Machine-learning estimates for known or invented materials (not calculations)

Crystal	Symmetry	Method	ρλ along the worst axis [×10⁻¹⁶ Ω m²]
Ca3In2PbPd2Rh	Amm2, No. 38	ML-r2SCAN	24.2